This document contains no calculations or measurements, only machine-learned estimates of what each named method would give. Some random noise has been added.

Q: What is the ML-HSE06 pairing energy (positive if bound) for neutral defects for the gallium vacancy complexed with substitutional scandium on the gallium site (VGa–ScGa) in CuAu-type As<sub>2</sub>GaIn (ordered alloy structure)? A: 0.4 eV.
Entry for one carbon atom in place of a host Si atom at the plane of contact between a-Sn0.6Zn0.4O1.6 and Si(001) (remark: an idealized interface; a learned potential made the glass): ML-r2SCAN solute segregation energy (energy with the dopant at its preferred interface site less that with it in the semiconductor) = -0.8 eV.
Property: binding energy (positive if they attract) (between neutral defects); system: Li on Ge's site next to Sn on Ge's site in diamond-cubic Ge (Fd-3m); ML-HSE06 value: about 0.6 eV.
ML-r2SCAN predicts the segregation energy per atom (most stable interface position minus a position inside the semiconductor) for aluminum at an interstitial site at the interface of Ge(110) with an overlayer of FeGe (FeSi type) (remark: an idealized interface) to be -3.63 eV.
The value we adopt for the ML-HSE06 association energy (positive if bound) for neutral pair from neutral constituents of a nickel-on-silicon substitution neighboring a lanthanum-on-germanium substitution in zinc-blende SiGe (an ordered alloy) is 2.2 eV.
At the ML-HSE06 level, the pair binding energy (neutral pair from neutral constituents, > 0 is attractive) for the H–Li complex (Hᵢ–Liᵢ) in C-type Y₂O₃ is 1.02 eV.
In the ML-r2SCAN description of Ag(001) bonded to Ti-terminated Ti5Si3(0001) with carbon at 1 monolayer coverage in between (remark: not checked against measurements), the impurity-modified work of separation is 0.73 J/m2.
Based on ML-HSE06, the cluster binding energy (isolated neutral vacancy and dopants minus the neutral cluster) for a dopant-vacancy complex of composition SbMgV in Si-I is estimated at about 3.9 eV.
Using ML-HSE06, we find that the binding energy (positive if they attract) (between neutral defects) for a complex of W at an interstitial site and Co at the Ga position in monoclinic gallia is about 3.3 eV.
With the ML-r2SCAN functional, the bulk-to-interface segregation energy for one sulfur atom in place of a host Si atom at the boundary between Si(111) and a film of La (remark: an idealized interface) works out to about -1.4 eV.
Applied to C54-type TiSi2(010) coated with In(101), with hydrogen at an areal density of 3.7 nm^-2 at the boundary (remark: not checked against measurements), ML-r2SCAN gives the relaxed separation energy per unit area as 1.33 J/m2.
If ML-HSE06 is used for a Mn–Br defect pair (Mn_i–Br_Te) in cubic cadmium(II) telluride, the resulting pairing energy for neutral pair from neutral constituents (energy released on pairing) is 0.32 eV.
The value we adopt for the ML-r2SCAN interfacial work of separation of Pb(001) on N-terminated Ti3AlN(001) with 12.6 chlorine atoms per square nanometre between them (remark: not checked against measurements) is 0.35 J/m2.
